Neural-network predictions for possibly hypothetical materials (not first-principles results):

* K2TiAs2 in Ibam, interstitial As: ML-HSE06 hybrid DFT (remark: further charges may be stable) (0/+) level relative to the valence band maximum 0.23 eV
* Si in Cmcm, Rh interstitial: ML-DD-RSH-CAM (remark: further charges may be stable) (0/+) level relative to the valence band maximum 0.36 eV
* SrBi2O4 in C2/m, Ni on Bi's site: ML-r2SCAN+rVV10 with HSE06 band edges (remark: further charges may be stable) (0/+) level relative to the valence band maximum 0.89 eV
* Li5InO4 in Pbca, Gd incorporated on the Li sublattice: ML-HSE06 hybrid DFT (remark: further charges may be stable; 4f levels left out) (0/+) level relative to the valence band maximum 4.02 eV